# Output of a DFT surrogate for known or invented materials

Formula & Symmetry & Theory & Unscreened plasma frequency [eV] \\
\hline
ScPd2CuZn2 & P-3m1 & ML-DFT (r2SCAN) & 5.78 \\